- CoFeTe2 [P-4m2]: ML-r2SCAN+rVV10 largest on-site spin moment (sphere-integrated) 3.00 μB
- Hf2MoOs [P4/mmm]: ML-r2SCAN meta-GGA largest on-site spin moment (sphere-integrated) 0.45 μB
- MgMn6Sn6 [P6/mmm]: ML-r2SCAN meta-GGA largest on-site spin moment (sphere-integrated) 3.67 μB
- YCd7Fe2H7Cl7O12 [P21]: ML-r2SCAN+U+rVV10 largest on-site spin moment (sphere-integrated) 3.97 μB
- Y5CrBi3 [P-62m]: ML-r2SCAN meta-GGA largest on-site spin moment (sphere-integrated) 3.71 μB
- NbVPd3 [Cmcm]: ML-r2SCAN meta-GGA largest on-site spin moment (sphere-integrated) 1.72 μB
- MgMnRhPt [I-4m2]: ML-r2SCAN meta-GGA largest on-site spin moment (sphere-integrated) 4.03 μB
- V6Ga4P2Ru4O [I4/m]: ML-r2SCAN meta-GGA largest on-site spin moment (sphere-integrated) 0.88 μB